# Machine-learning estimates

ML-r2SCAN+rVV10 gives the ZrRu(111) (Pm-3m)/CdSe(0001)A (P6_3mc) interface (remark: this method failed a lab check) a W_sep of 2.35 J/m^2. ML-HSE06 with spin–orbit coupling gives an In0.6875Al0.3125As0.6875Sb0.3125/In0.25Al0.25Ga0.5As0.5Sb0.5 heterostructure, coherently strained to (110)-oriented InAs (remark: this method failed a lab check) a barrier height for holes going from In0.6875Al0.3125As0.6875Sb0.3125 to In0.25Al0.25Ga0.5As0.5Sb0.5 of -0.15 eV. ML-r2SCAN+rVV10 gives the LaSe(100) (Fm-3m)/BaO(100) (Fm-3m) interface (remark: this method failed a lab check) a W_sep of 0.75 J/m^2. ML-r2SCAN+rVV10 with HSE06 band edges gives Ag3PS4(010) (Pmn2_1) contacted by TiAlN2(001) (P4/mmm) [rock salt (100)] (remark: this method failed a lab check) a Schottky barrier Φn of 0.73 eV. ML-HSE06 with spin–orbit coupling gives In0.1875Ga0.8125As0.5625P0.4375/InP on GaAs(001) (remark: this method failed a lab check) a barrier height for holes going from In0.1875Ga0.8125As0.5625P0.4375 to InP of 0.12 eV. ML-r2SCAN+rVV10 predicts that CaY2Se4 in Imma, No. 74 (remark: without LO-TO splitting) has a highest Γ-point phonon frequency of 242 cm^-1. ML-r²SCAN predicts that Sr19Hf3In8N7O in R3 has a bulk modulus K of 42.4 GPa. ML-r²SCAN predicts that LiAlMo2O8 in P-1, No. 2 (remark: without LO-TO splitting) has a highest Γ-point phonon frequency of 1002 cm^-1. ML-r²SCAN predicts that the (011) surface of Ca7Ta(O2)8 in P1 has a surface energy of 0.69 J/m^2. ML-r²SCAN gives Pd6SbAs2 in C2/m, No. 12 a ΔHf of -0.34 eV per atom. ML-HSE predicts that LiMnPO4 in Imma has an estimated bandgap energy of 4.86 eV. ML-r²SCAN predicts that the (100) surface of YBi in Fm-3m has a ΔE_H* (r2SCAN) of 0.80 eV.